Note: every value here is a machine-learned estimate of the named method's result; none was calculated or measured. Some random noise has been added.

For the relaxed work of separation (impurity left on the energetically preferred surface) for the interface between Au(111) and Mo-ended MoB2(0001) (rhombohedral MoB2 structure) containing a sheet density of 5.5e14 F atoms per cm² (remark: not checked against measurements), the surrogate r2SCAN value is 1.38 J/m².
With the surrogate HSE06 functional, the total binding energy (energy released on assembling the neutral cluster from isolated neutral defects) for a single Bi3InV defect in germanium works out to 5.73 eV.
Modelling the 1NN complex of Br on the Ge sublattice with the O_Si substitutional defect in SiGe, ordered as zinc blende (the real alloy is random) (remark: all defects neutral) with surrogate HSE06, one finds that the pair binding energy is about 2.61 eV.
With the surrogate HSE06 functional, the defect binding energy (pair and separate parts all uncharged, positive means bound) for the Cl-on-Se substitution paired with the O_Se substitutional defect at nearest-neighbour distance in monolayer MoSe2 works out to about 0.9 eV.
The surrogate r2SCAN result for the segregation energy (minimum dopant energy over interface sites minus its energy within the semiconductor) of the Fe3Si/Si(111) interface with a single Ta interstitial (remark: an idealized interface) is -4.9 eV.
Surrogate HSE06 | the W interstitial trapped by a vacancy with three Al on neighbouring lattice sites in silicon | attachment energy (one extra neutral interstitial joining a neutral cluster, positive if bound) | 2.72 eV
We report the surrogate HSE06 pair binding energy (neutral charge states, negative if unbound) for interstitial W and the Al_Si substitutional defect side by side in silicon as 1.5 eV.
For the bulk-to-interface segregation energy of In on the Ge sublattice at the junction of amorphous La0.6Al0.4O1.5 and Ge(001) (remark: an idealized interface; a learned potential made the glass), surrogate r2SCAN yields -0.2 eV.
Surrogate HSE06 defect-pair binding energy (all species neutral, positive for attraction) for Pd at an interstitial site taken up by a vacant lattice site in germanium: about 2.8 eV.
The value we adopt for the surrogate r2SCAN+rVV10 relaxed work of separation (impurity left on the energetically preferred surface) of the interface between TiN(001) and MgO(110) (rock salt structure) containing 2.7 atoms of Cl per square nanometre (remark: this method failed a lab check: a work of adhesion's change between two substrates) is about 0.6 J/m².
For F substituting for Si next to Pd occupying one Ge site in SiGe (remark: all defects neutral), the pair binding energy expected from surrogate HSE06 is 2.1 eV.
